# Approximate values from a learned model for materials that may not exist (not first-principles results)

Formula, Space group, Theory, States at the Fermi level [per eV per atom]
PtMn2Te4, Fd-3m, ML-r2SCAN meta-GGA, 0.447